amorphous Ti56W30Co14 oxide
functional: ML-r2SCAN with HSE06's shift
remark: a learned potential made the glass; this method failed a lab check
estimated band gap energy by the Tauc method: 3.98 eV

amorphous SiTiTaBO<sub>x</sub> (Si:Ti:Ta:B = 32:26:22:20)
functional: ML-r2SCAN with HSE06's shift
remark: a learned potential made the glass; this method failed a lab check
estimated band gap energy by the Tauc method: 4.59 eV

amorphous La31Hf30Mo21Ge18 oxide
functional: ML-r2SCAN with HSE06's shift
remark: a learned potential made the glass; this method failed a lab check
estimated band gap energy by the Tauc method: 4.18 eV

amorphous In-Ca-O-N (cation ratio In:Ca = 88:12, N/(N+O) = 0.59)
functional: ML-r2SCAN with HSE06's shift
remark: a learned potential made the glass; this method failed a lab check
estimated band gap energy by the Tauc method: 1.54 eV

amorphous InSnPbO<sub>x</sub> (In:Sn:Pb = 70:21:9)
functional: ML-r2SCAN with HSE06's shift
remark: a learned potential made the glass; this method failed a lab check
estimated band gap energy by the Tauc method: 2.13 eV

amorphous Y–Te–Se (9 at.% Y, 56 at.% Te and 35 at.% Se)
functional: ML-r2SCAN with HSE06's shift
remark: a learned potential made the glass; this method failed a lab check
estimated band gap energy by the Tauc method: 0.75 eV

amorphous germanium silicon zirconium oxide (Ge<sub>0.71</sub>Si<sub>0.15</sub>Zr<sub>0.14</sub>O<sub>2</sub>)
functional: ML-r2SCAN with HSE06's shift
remark: a learned potential made the glass; this method failed a lab check
estimated band gap energy by the Tauc method: 5.23 eV

amorphous Ge–Te–S (23 at.% Ge, 58 at.% Te and 19 at.% S)
functional: ML-r2SCAN with HSE06's shift
remark: a learned potential made the glass; this method failed a lab check
estimated band gap energy by the Tauc method: 0.74 eV

amorphous Sr-Zr-O-N (cation ratio Sr:Zr = 74:26, N/(N+O) = 0.08)
functional: ML-r2SCAN with HSE06's shift
remark: a learned potential made the glass; this method failed a lab check
estimated band gap energy by the Tauc method: 3.68 eV

amorphous germanium indium oxide (In/(Ge+In) = 0.11)
functional: ML-r2SCAN with HSE06's shift
remark: a learned potential made the glass; this method failed a lab check
estimated band gap energy by the Tauc method: 4.28 eV

amorphous Nb–Ge–Se–S (9 at.% Nb, 49 at.% Ge, 35 at.% Se and 7 at.% S)
functional: ML-r2SCAN with HSE06's shift
remark: a learned potential made the glass; this method failed a lab check
estimated band gap energy by the Tauc method: 0.78 eV

amorphous silicon tin oxide (Si<sub>0.87</sub>Sn<sub>0.13</sub>O<sub>2</sub>)
functional: ML-r2SCAN with HSE06's shift
remark: a learned potential made the glass; this method failed a lab check
estimated band gap energy by the Tauc method: 5.16 eV

amorphous Ca–In–S (13 at.% Ca, 10 at.% In and 77 at.% S)
functional: ML-r2SCAN with HSE06's shift
remark: a learned potential made the glass; this method failed a lab check
estimated band gap energy by the Tauc method: 2.33 eV

amorphous Ge–As–Sb–Te (19 at.% Ge, 25 at.% As, 24 at.% Sb and 32 at.% Te)
functional: ML-r2SCAN with HSE06's shift
remark: a learned potential made the glass; this method failed a lab check
estimated band gap energy by the Tauc method: 0.45 eV

amorphous SiAlGePO<sub>x</sub> (Si:Al:Ge:P = 34:34:23:9)
functional: ML-r2SCAN with HSE06's shift
remark: a learned potential made the glass; this method failed a lab check
estimated band gap energy by the Tauc method: 5.42 eV

amorphous Si-Ca-O-N (cation ratio Si:Ca = 63:37, N/(N+O) = 0.05)
functional: ML-r2SCAN with HSE06's shift
remark: a learned potential made the glass; this method failed a lab check
estimated band gap energy by the Tauc method: 6.15 eV

amorphous silicon phosphorus boron aluminum oxide (P/(Si+P+B+Al) = 0.07, B/(Si+P+B+Al) = 0.05, Al/(Si+P+B+Al) = 0.04)
functional: ML-r2SCAN with HSE06's shift
remark: a learned potential made the glass; this method failed a lab check
estimated band gap energy by the Tauc method: 7.86 eV

amorphous Hf–Ge–Te–Se (5 at.% Hf, 12 at.% Ge, 81 at.% Te and 2 at.% Se)
functional: ML-r2SCAN with HSE06's shift
remark: a learned potential made the glass; this method failed a lab check
estimated band gap energy by the Tauc method: 0.63 eV

amorphous Y-Hf-O-N (cation ratio Y:Hf = 93:7, N/(N+O) = 0.63)
functional: ML-r2SCAN with HSE06's shift
remark: a learned potential made the glass; this method failed a lab check
estimated band gap energy by the Tauc method: 2.80 eV

amorphous Ge–As–Se–S (4 at.% Ge, 6 at.% As, 83 at.% Se and 7 at.% S)
functional: ML-r2SCAN with HSE06's shift
remark: a learned potential made the glass; this method failed a lab check
estimated band gap energy by the Tauc method: 1.55 eV

amorphous Si64Al19La17 oxide
functional: ML-r2SCAN with HSE06's shift
remark: a learned potential made the glass; this method failed a lab check
estimated band gap energy by the Tauc method: 6.62 eV

amorphous La-Hf-O-N (cation ratio La:Hf = 95:5, N/(N+O) = 0.25)
functional: ML-r2SCAN with HSE06's shift
remark: a learned potential made the glass; this method failed a lab check
estimated band gap energy by the Tauc method: 2.98 eV

amorphous Ba-Te-O-N (cation ratio Ba:Te = 52:48, N/(N+O) = 0.12)
functional: ML-r2SCAN with HSE06's shift
remark: a learned potential made the glass; this method failed a lab check
estimated band gap energy by the Tauc method: 3.50 eV

amorphous Si56Ti44 oxynitride with 47% N
functional: ML-r2SCAN with HSE06's shift
remark: a learned potential made the glass; this method failed a lab check
estimated band gap energy by the Tauc method: 3.34 eV